Machine-learning estimates, not calculations

According to ML-predicted HSE06, a complex of a C_O substitution and a F_i interstitial in rutile SnO2 has a binding energy (Fermi level at mid-gap) of 1.99 eV.
At the estimated HSE06 level, Sc on Zn's site next to Si on In's site in InGaZnO4 in P2/m (an ordered alloy) shows a binding energy, neutral complex from neutral partners of -0.11 eV.
At the surrogate HSE06 level, interstitial Mn adjacent to the B_La substitutional defect in rhombohedral LaAlO3 in R-3c shows a fixed-charge binding energy for B_La(0) + Mn_i(+1) → B_La–Mn_i(+1) of 2.15 eV.
At the ML-HSE06 level, N in place of one Si atom beside B on the Si site in beta-Si3N4 in P63/m shows a binding energy (positive if they attract) (B_Si(-1) + N_Si(-2) → B_Si–N_Si(-3)) of -0.51 eV.
At the ML-estimated HSE06 level, the first-neighbour pair formed by the Cu_i defect and a single As atom replacing Si in Si-I shows a binding energy with the Fermi level at mid-gap of -0.42 eV.
According to surrogate HSE06, the In_C-N_C complex in 4H-SiC has a binding energy (positive if they attract) (Fermi level at mid-gap) of 0.82 eV.
According to ML-HSE06, Cu replacing a Ca atom next to S in place of one F atom in CaF2 in Fm-3m has a binding energy when E_F lies at the conduction band's bottom of 0.09 eV.
At the ML-estimated HSE06 level, an interstitial Cl atom with the Sc_Zr substitutional defect as its nearest neighbour in monoclinic ZrO2 shows a fixed-charge binding energy (q = -2) of 0.17 eV.